Surrogate-model predictions

ML-estimated r2SCAN+rVV10 run on TbHg(110) [Pm-3m]/Zn(0001) [P63/mmc] finished: ideal work of separation = 1.77 J m-2
ML-estimated r2SCAN+rVV10 run on Ni3B(011) [Pnma]/Ni3Sn4(100) [C2/m] finished: ideal work of separation = 4.12 J m-2